Machine-learning estimates, not calculations

LiTl(110) (Pm3̄m)/PdCoO₂(0001) (R3̄m) interface | ML-estimated r²SCAN+rVV10 | interfacial work of separation 3.37 J/m2
Pnma NiGe(001) on I-42d MgGeAs2(110) | ML-estimated r²SCAN+rVV10 (remark: this method failed a lab check: work of separation) | interfacial work of separation 1.24 J/m2
I4/mmm VNi3(001) on P4/mbm Mo3B2(100) | ML-estimated r²SCAN+rVV10 | interfacial work of separation 5.47 J/m2
CaMg₂N₂(0001) (P3̄m1)/MgGeAs₂(001) (I4̄2d) interface | ML-estimated r²SCAN+rVV10 | interfacial work of separation 0.92 J/m2
Sc₂C(011̄1) (P3̄m1)/FeSn(0001) (P6/mmm) interface | ML-estimated r²SCAN+rVV10 | interfacial work of separation 2.74 J/m2
YPO₄(100) (I4₁/amd)/MgF₂(100) (P4₂/mnm) interface | ML-estimated r²SCAN+rVV10 | interfacial work of separation 0.83 J/m2
P-3c1 Mg4Ta2O9(0001) on Fm-3m ThO2(111) | ML-estimated r²SCAN+rVV10 | interfacial work of separation 0.86 J/m2
Ir(111) (Fm3̄m)/B₁₃C₂(0001) (R3̄m) interface | ML-estimated r²SCAN+rVV10 | interfacial work of separation 5.6 J/m2